Estimates for ideal, clean interfaces

I4_1/a BaMoO4(001)/Pnma SrHfO3(001) junction by ML-r2SCAN+rVV10 => work of separation 1.1 J/m²
Pb(001) on Ti-ended Ti2AlN(0001) (211 MAX structure) by ML-r2SCAN+rVV10 (remark: this method has passed no lab check, and failed one on pairs that react) => work of separation 2.6 J/m²
P6/mmm LaCu2(10-11)/Fm-3m TaC(100) junction by ML-r2SCAN+rVV10 => work of separation 2.1 J/m²
Pb(111)/wurtzite-type ZnO(10−10) interface by ML-r2SCAN+rVV10 (remark: this method failed a lab check: a work of adhesion's change between two substrates) => work of separation 0.8 J/m²
Pn-3m SiC2N4(100) on I-42m Ag2BaGeS4(001) by ML-r2SCAN+rVV10 => work of separation 0.7 J/m²
P4/nmm HfSiS(001)/P4/mmm MnPd(001) junction by ML-r2SCAN+rVV10 => work of separation 1.6 J/m²
Fm-3m TiC(100)/I4/mmm NbPd3(101) junction by ML-r2SCAN+rVV10 => work of separation 3.1 J/m²
Fm-3m KI(110)/I4_1/a CaWO4(112) junction by ML-r2SCAN+rVV10 => work of separation 0.4 J/m²
P63/mmc Mg(10-10) on Cmcm HfGe2(010) by ML-r2SCAN+rVV10 => work of separation 1.9 J/m²
Sc(0001) on Si-ended W5Si3(110) (W5Si3 structure) by ML-r2SCAN+rVV10 (remark: this method has passed no lab check, and failed one on pairs that react) => work of separation 3.6 J/m²
P42/nmc Nb4O5(201) on P-3m1 MgBr2(0001) by ML-r2SCAN+rVV10 (remark: this method failed a lab check: work of separation) => work of separation 0.4 J/m²
I4/mmm Pt2Si(112)/Cmcm YGe3(010) junction by ML-r2SCAN+rVV10 => work of separation 3 J/m²
P6_3/mmc Re(0001)/Fm-3m PbS(111) junction by ML-r2SCAN+rVV10 (remark: this method failed a lab check: work of separation) => work of separation 0.9 J/m²
P4/mbm Hf3Si2(110)/C2/c Ta2O5(100) junction by ML-r2SCAN+rVV10 (remark: this method failed a lab check: work of separation) => work of separation 3.1 J/m²
Fd-3m Bi2Ru2O7(100) on Fm-3m KBr(100) by ML-r2SCAN+rVV10 (remark: this method failed a lab check: work of separation) => work of separation 0.4 J/m²
Pm-3m BaSnO3(100)/F-43m ZnTe(100) junction by ML-r2SCAN+rVV10 => work of separation 1.3 J/m²